Mn2Sr7Si3 (Cmcm) by ML-r²SCAN => magnitude of the spin polarization at the Fermi level 4 %
CoCaGe (Pnma, #62) by ML-r²SCAN+rVV10 => magnitude of the spin polarization at the Fermi level 0 %
Ni3CaSr2Ge3 (I4/mmm, #139) by ML-r²SCAN => magnitude of the spin polarization at the Fermi level 2 %
Fe2Tm2C3 (C2/m, #12) by ML-r²SCAN (remark: 4f moments left out) => magnitude of the spin polarization at the Fermi level 0 %